{"formula": "hexagonal Co(10-10)/cubic ZnS(100)", "xc": "ML-r2SCAN+rVV10", "remark": "this method failed a lab check", "work of separation (WoS) [J/m²]": 2.00}
{"formula": "I41md NbAs(001) on P42/mnm ZnSb2O6(100)", "xc": "ML-r2SCAN+rVV10", "remark": "this method failed a lab check", "work of separation (WoS) [J/m²]": 4.30}